{"compound": "bertrandite (Be4Si2O9H2)", "method": "ML-r2SCAN", "optical permittivity ε_opt": 2.5}
{"compound": "β-Al0.25In0.5Ga1.25O3–β-In0.5Al0.5GaO3 heterointerface (substrate: β-Al0.75Ga1.25O3(010))", "method": "an ML model of a dielectric-dependent hybrid + SOC", "remark": "this method failed a lab check", "CBO (second layer − the first layer) [eV]": 0.2}